{"formula": "Cd2Ge2AsP3", "sg": "Pba2", "case": "Cd migration by the interstitial mechanism, charge: 2, path: the easiest", "xc": "ML-r2SCAN on a learned potential's paths", "migration barrier [eV]": 0.27}
{"formula": "Si0.90625Sn0.09375/Si0.28125Ge0.71875 on Si0.75Ge0.25(001)", "xc": "ML-HSE06 + spin-orbit coupling", "remark": "this method failed a lab check", "electron barrier from the first layer into the second [eV]": 0.28}
{"formula": "K(110) on a rock salt-structured KBr(001) substrate", "xc": "ML-r2SCAN+rVV10 with HSE06 band edges", "electron barrier [eV]": 0.58}
{"formula": "RbSiNH₄F₁₄", "sg": "I4̄, #82", "xc": "ML-DFT (r2SCAN)", "hole mass [m_e]": 44}
{"formula": "NiAgZn₂ intermetallic", "sg": "Pmmn, #59", "xc": "ML-DFT (r2SCAN)", "bulk modulus [GPa]": 131}
{"formula": "a-SiO₂/zirconium oxide/a-HfO₂ heterostructure with an interlayer cation sheet density of 3.6×10¹⁴ cm⁻²", "xc": "ML-DFT (r2SCAN)", "remark": "a learned potential made the glass; this method failed a lab check; the HfO2 is largely crystalline", "threshold shift [V]": -0.091}
{"formula": "Mg₂B₂Te₂Se₃", "sg": "P3̄m1, #164", "xc": "ML-r2SCAN+rVV10", "remark": "without LO-TO splitting", "top optical phonon [cm-1]": 876}
{"formula": "Na₂HgGe₂S₆", "sg": "Cc, #9", "xc": "ML-TASK", "predicted band gap [eV]": 3.11}
{"formula": "CeWSn intermetallic", "sg": "R3m, #160", "xc": "ML-DFT (r2SCAN)", "shear modulus [GPa]": 41.7}
{"formula": "Si₀.₅Ge₀.₅/Ge₀.₈₇₅Sn₀.₁₂₅ heterojunction on a (001) InP substrate", "xc": "ML-HSE06 + spin-orbit coupling", "remark": "this method failed a lab check", "hole barrier from the first layer into the second [eV]": -0.27}
{"formula": "LaRe₂O₂ (lanthanum rhenium oxide)", "sg": "I4/mmm, #139", "case": "(102) face", "xc": "ML-DFT (PBEsol)", "work function [eV]": 3.57}
{"formula": "amorphous SiO2/HfO2 with an oxide layer of 75% Ba and 25% Ge", "xc": "ML-DFT (r2SCAN)", "remark": "a learned potential made the glass; this method failed a lab check; the HfO2 is largely crystalline", "threshold shift [V]": -1.127}
{"formula": "Ge₀.₉₃₇₅Sn₀.₀₆₂₅/Si₀.₃₁₂₅Ge₀.₆₈₇₅ heterojunction on a (001) Si₀.₂₅Ge₀.₇₅ substrate", "xc": "ML-HSE06 + spin-orbit coupling", "remark": "this method failed a lab check", "electron barrier from the first layer into the second [eV]": -0.04}
{"formula": "Al₈WO₁₂Se₂", "sg": "Pm, #6", "xc": "ML-HSE06+D3", "predicted band gap [eV]": 2.21}
{"formula": "ZrTa₃ intermetallic", "sg": "Cmmm, #65", "case": "(101) face", "xc": "ML-DFT (r2SCAN)", "surface energy [J/m2]": 2.24}
{"formula": "β-Al₀.₇₅In₀.₅Ga₀.₇₅O₃/β-AlGaO₃ heterojunction on a (010) β-Al₀.₅Ga₁.₅O₃ substrate", "xc": "an ML model of a dielectric-dependent hybrid + spin-orbit coupling", "remark": "this method failed a lab check", "electron barrier from the first layer into the second [eV]": 1.24}
{"formula": "In₀.₃₁₂₅Al₀.₁₈₇₅Ga₀.₅As₀.₆₂₅P₀.₃₇₅/In₀.₀₆₂₅Al₀.₁₂₅Ga₀.₈₁₂₅P₀.₈₇₅Sb₀.₁₂₅ heterojunction on a (110) GaAs substrate", "xc": "ML-HSE06 + spin-orbit coupling", "remark": "this method failed a lab check", "electron barrier from the first layer into the second [eV]": 0.10}
{"formula": "single-layer PdS₂/CuZn(110) interface", "xc": "ML-r2SCAN+rVV10 with HSE06 band edges", "remark": "this method failed a lab check", "electron barrier [eV]": 0.60}
{"formula": "Hg₅Zn₇S₁₂ (mercury zinc sulfide)", "sg": "P2₁, #4", "xc": "ML-r2SCANh", "static permittivity": 12.0}
{"formula": "a-Hf₀.₆₃Zr₀.₂₄Si₀.₁₃OxNy (N/(N+O) = 0.35)", "xc": "ML-r2SCAN with HSE06's shift", "remark": "a learned potential made the glass; this method failed a lab check", "predicted Tauc gap [eV]": 3.56}
{"formula": "green phase BaYb₂CuO₅", "xc": "ML-DFT (r2SCAN)", "mean electron mass [m_e]": 24.7}
{"formula": "Nb3Hf on amorphous SiO2", "xc": "ML-DFT (r2SCAN)", "remark": "a learned potential made the glass; this method failed a lab check", "effective work function [eV]": 3.85}
{"formula": "Na₄CoO₄ (sodium cobalt oxide)", "sg": "P1̄, #2", "case": "(110) face, from the bulk band edges", "xc": "ML-r2SCAN+U", "ionization energy [eV]": 4.18}
{"formula": "amorphous Si52Al27La21 oxynitride with 39% N", "xc": "ML-DFT (r2SCAN)", "remark": "a learned potential made the glass", "predicted gap with tail states [eV]": 3.14}